Machine-learning estimates, not calculations

bixbyite In2O3, Li at an interstitial site adjacent to a Mo-on-In substitution (Li(i)–Mo(In))
functional: ML-predicted HSE06
remark: shallow levels aren't counted
transition level ε(3+/4+) measured from the VBM: 1.29 eV

α-Al2O3 (space group #167), vanadium at an interstitial site adjacent to a Ti-on-Al substitution
functional: ML-HSE06
remark: shallow levels aren't counted
transition level ε(+/2+) measured from the VBM: 3.87 eV

rutile (TiO2), N-on-O substitution adjacent to a Cu-on-Ti substitution (N(O)–Cu(Ti))
functional: estimated HSE06
remark: shallow levels aren't counted
transition level ε(4+/6+) measured from the VBM: 0.46 eV

monoclinic Ga2O3, Nb-on-Ga substitution adjacent to a Mo-on-Ga substitution (Nb(Ga)–Mo(Ga))
functional: surrogate HSE06
remark: shallow levels aren't counted
transition level ε(3+/4+) measured from the VBM: 1.38 eV

monoclinic HfO2 (space group P21/c), Cd on Hf's site next to Se on O's site
functional: surrogate HSE06
remark: shallow levels aren't counted
transition level ε(0/2+) measured from the VBM: 1.85 eV

rhombohedral AlLaO3, K-on-La substitution adjacent to a Ca-on-La substitution (K(La)–Ca(La))
functional: surrogate HSE06
remark: shallow levels aren't counted
transition level ε(-/0) measured from the VBM: 0.43 eV

zircon (ZrSiO4), La-on-Zr substitution adjacent to a Be-on-Zr substitution (La(Zr)–Be(Zr))
functional: ML-estimated HSE06
remark: shallow levels aren't counted
transition level ε(0/+) measured from the VBM: 0.43 eV

antiferrodistortive TiSrO3, Mn-on-Ti substitution adjacent to a C-on-O substitution (Mn(Ti)–C(O))
functional: ML-predicted HSE06
remark: shallow levels aren't counted
transition level ε(7+/8+) measured from the VBM: 0.16 eV

2H-MoS2, Zr-on-Mo substitution adjacent to an In-on-Mo substitution (Zr(Mo)–In(Mo))
functional: surrogate HSE06
remark: shallow levels aren't counted
transition level ε(2-/-) measured from the VBM: 0.21 eV

MgO, Ti-on-Mg substitution adjacent to an Al-on-Mg substitution (Ti(Mg)–Al(Mg))
functional: surrogate HSE06
remark: shallow levels aren't counted
transition level ε(0/+) measured from the VBM: 6.47 eV

CuAu-I ordered GaInAs2 (space group #115), Mn at an interstitial site adjacent to an Y-on-In substitution (Mn(i)–Y(In)), an ordered alloy
functional: surrogate HSE06
remark: shallow levels aren't counted
transition level ε(0/+) measured from the VBM: 0.53 eV

monoclinic ZrO2 (space group #14), H at an interstitial site adjacent to an In-on-Zr substitution (H(i)–In(Zr))
functional: surrogate HSE06
remark: shallow levels aren't counted
transition level ε(0/+) measured from the VBM: 0.38 eV

beta-Si3N4, Zr-on-Si substitution adjacent to a K-on-Si substitution (Zr(Si)–K(Si))
functional: ML-HSE06
remark: shallow levels aren't counted
transition level ε(0/+) measured from the VBM: 0.98 eV

quartz (SiO2) (space group #154), Zr-on-Si substitution adjacent to a P-on-O substitution (Zr(Si)–P(O))
functional: ML-predicted HSE06
remark: shallow levels aren't counted
transition level ε(2+/3+) measured from the VBM: 1.16 eV

ceria (CeO2), H at an interstitial site adjacent to a Se-on-O substitution (H(i)–Se(O))
functional: surrogate HSE06
remark: shallow levels aren't counted
transition level ε(+/3+) measured from the VBM: 1.27 eV

4H-SiC (space group P63mc), B on C's site next to Mn on C's site
functional: ML-estimated HSE06
remark: shallow levels aren't counted
transition level ε(0/+) measured from the VBM: 1.03 eV

hexagonal La2O3 (space group P-3m1), Si on La's site next to Si on La's site
functional: ML-HSE06
remark: shallow levels aren't counted
transition level ε(0/2+) measured from the VBM: 4.44 eV

diamond cubic Si (space group Fd-3m), Cu on Si's site next to S on Si's site
functional: ML-estimated HSE06
remark: shallow levels aren't counted
transition level ε(-/0) measured from the VBM: 0.98 eV

cubic Sc2O3, P-on-O substitution adjacent to a N-on-O substitution (P(O)–N(O))
functional: estimated HSE06
remark: shallow levels aren't counted
transition level ε(6+/8+) measured from the VBM: 0.25 eV

Si2N2O (space group Cmc21), B on Si's site next to interstitial K
functional: ML-predicted HSE06
remark: shallow levels aren't counted
transition level ε(2-/0) measured from the VBM: 6.09 eV

GaN, Se-on-N substitution adjacent to a Li-on-Ga substitution (Se(N)–Li(Ga))
functional: estimated HSE06
remark: shallow levels aren't counted
transition level ε(-/0) measured from the VBM: 0.85 eV

AlN, W-on-Al substitution adjacent to an In-on-Al substitution (W(Al)–In(Al))
functional: surrogate HSE06
remark: shallow levels aren't counted
transition level ε(2-/-) measured from the VBM: 5.38 eV

α-quartz GeO2 (space group #152), Cu at an interstitial site adjacent to a vacant Ge site (Cu(i)–Vac(Ge))
functional: ML-predicted HSE06
remark: shallow levels aren't counted
transition level ε(2-/-) measured from the VBM: 4.12 eV

ZnGaInO4 (space group #10), vacant O site adjacent to a Na-on-In substitution (Vac(O)–Na(In)), an ordered alloy
functional: surrogate HSE06
remark: shallow levels aren't counted
transition level ε(0/+) measured from the VBM: 0.32 eV

rutile SnO2 (space group #136), W-on-Sn substitution adjacent to a C-on-O substitution (W(Sn)–C(O))
functional: ML-estimated HSE06
remark: shallow levels aren't counted
transition level ε(+/2+) measured from the VBM: 1.98 eV

ZnO, Co at an interstitial site adjacent to a Si-on-Zn substitution (Co(i)–Si(Zn))
functional: ML-predicted HSE06
remark: shallow levels aren't counted
transition level ε(3+/4+) measured from the VBM: 0.68 eV

ZrHfO4 (space group #7), W-on-Hf substitution adjacent to an In-on-Hf substitution (W(Hf)–In(Hf)), an ordered alloy
functional: ML-estimated HSE06
remark: shallow levels aren't counted
transition level ε(+/2+) measured from the VBM: 0.36 eV

diamond-cubic Ge (space group Fd-3m), Sn on Ge's site next to Zn on Ge's site
functional: surrogate HSE06
remark: shallow levels aren't counted
transition level ε(2-/-) measured from the VBM: 0.18 eV

hexagonal BN, Sr-on-B substitution adjacent to a Mo-on-B substitution (Sr(B)–Mo(B))
functional: estimated HSE06
remark: shallow levels aren't counted
transition level ε(-/0) measured from the VBM: 4.09 eV

2H-WSe2 (space group P63/mmc), Cl on Se's site next to interstitial Li
functional: surrogate HSE06
remark: shallow levels aren't counted
transition level ε(+/2+) measured from the VBM: 0.91 eV

GaP, W-on-Ga substitution adjacent to a N-on-P substitution (W(Ga)–N(P))
functional: surrogate HSE06
remark: shallow levels aren't counted
transition level ε(0/+) measured from the VBM: 1.39 eV

HfSiO4 (space group I41/amd), Al on Si's site next to Mg on Si's site
functional: ML-HSE06
remark: shallow levels aren't counted
transition level ε(0/+) measured from the VBM: 0.63 eV